Surrogate-model predictions

ML-estimated r2SCAN run on SiC (F-43m), Co interstitial carrying total charge +1, 3C finished: hopping barrier for long-range diffusion = 2.76 eV
ML-r2SCAN run on ZrO2, Ta in interstitial configuration, q = +3, monoclinic finished: rate-limiting migration barrier = 2.43 eV
surrogate HSE06 run on C, O_C–V_C complex carrying total charge 0, diamond-cubic finished: migration barrier = 6.29 eV